Estimated by a model fitted to DFT

At the surrogate r2SCAN+rVV10 level, P63mc MgTe(10-10) on P-3m1 BaMg2As2(0001) shows a W_sep of 0.87 J/m2.
At the surrogate r2SCAN+rVV10 level, NiTiO3(0001) covered by YZn(111) (remark: this method failed a lab check: work of separation) shows a W_sep of 3.26 J/m2.
According to surrogate r2SCAN+rVV10, Pb2O3(100) covered by Pd3Sn(110) (remark: this method failed a lab check: work of separation) has a W_sep of 1.63 J/m2.
According to surrogate r2SCAN+rVV10, Fd-3m LuRh2(111) on Cmc21 MoP2(010) has a W_sep of 3.47 J/m2.
At the surrogate r2SCAN+rVV10 level, AuI(001) covered by Ag3Sn(001) (remark: this method failed a lab check: work of separation) shows a W_sep of 0.33 J/m2.
At the surrogate r2SCAN+rVV10 level, HfC(100) covered by Nb5N6(10-10) shows a W_sep of 2.5 J/m2.
According to surrogate r2SCAN+rVV10, SrNb2O6(010) covered by ScPt(110) (remark: this method failed a lab check: work of separation) has a W_sep of 1.53 J/m2.
According to surrogate r2SCAN+rVV10, Fm-3m NbN(100) on P-3m1 Hf2N2S(0001) (remark: this method failed a lab check: work of separation) has a W_sep of 2.07 J/m2.
According to surrogate r2SCAN+rVV10, Sc2C(10-10) covered by VNi3(001) has a W_sep of 3.07 J/m2.
At the surrogate r2SCAN+rVV10 level, Ba2ZrO4(110) covered by LaS(100) (remark: this method failed a lab check: work of separation) shows a W_sep of 1.01 J/m2.
According to surrogate r2SCAN+rVV10, tetragonal YSi2(103) covered by Ta2Ni(211) has a W_sep of 3.99 J/m2.
At the surrogate r2SCAN+rVV10 level, Na2PtO2(011) covered by MgV2O6(001) shows a W_sep of 0.83 J/m2.